Output of a DFT surrogate for known or invented materials (not calculations).

[ML-PBEsol+U] Cr2GeO4 [Fd-3m]: total (electronic + ionic) dielectric constant = 13